formula  space group  functional  result
CaAu4Si2  Cmmm  ML-DFT-r2SCAN  elastic tensor component C$_{66}$ 30 GPa
Ba3MoS6  P21/c  ML-r2SCAN + SOC  r²SCAN energy gap with spin-orbit interaction 0.7 eV